Approximate values from a learned model for materials that may not exist (not calculations)

| formula | functional | remark | electron injection barrier [eV] |
|---|---|---|---|
| Ga2AsSb(001)–Zr2Ni interface | ML-r²SCAN with HSE06 band edges | this method failed a lab check | 0.04 |
| N-terminated diamond(100)–ZrBi interface | ML-r²SCAN with HSE06 band edges | this method failed a lab check | 3.39 |
| CdSe(0001)–IrSn2 interface | ML-r²SCAN with HSE06 band edges | this method failed a lab check | -0.08 |
| Ge(100)–Nb3Te interface | ML-r²SCAN with HSE06 band edges | this method failed a lab check | 0.57 |
| ZnS(110)–ZrRu interface | ML-r²SCAN with HSE06 band edges | this method failed a lab check | 0.97 |
| GaN(000-1)–Y2C interface | ML-r²SCAN with HSE06 band edges | this method failed a lab check | 0.37 |
| Si(100)–Sc5Si3 interface, with interfacial Al | ML-r²SCAN with HSE06 band edges | this method failed a lab check | 0.20 |
| PdCu on Ge(001) | ML-r²SCAN with HSE06 band edges | this method failed a lab check | 0.59 |
| CdS(000-1)–Hf2Ga3 interface | ML-r²SCAN with HSE06 band edges | this method failed a lab check | 0.45 |
| HfMo2 on 3C-SiC(001) | ML-r²SCAN with HSE06 band edges | this method failed a lab check | 0.42 |
| ZrCu5 on AlGaN2(10-10) | ML-r²SCAN with HSE06 band edges | this method failed a lab check | 1.52 |
| ZnO(000-1)–NbRh3 interface | ML-r²SCAN with HSE06 band edges | this method failed a lab check | 0.11 |
| O-terminated diamond(110)–LaSi interface | ML-r²SCAN with HSE06 band edges | this method failed a lab check | 2.69 |
| c-BN(110)–Pt2Si interface | ML-r²SCAN with HSE06 band edges | this method failed a lab check | 2.86 |
| ZnO(000-1)–V3Rh interface | ML-r²SCAN with HSE06 band edges | this method failed a lab check | 0.20 |
| ZnO(0001)–Ta5B6 interface | ML-r²SCAN with HSE06 band edges | this method failed a lab check | -0.55 |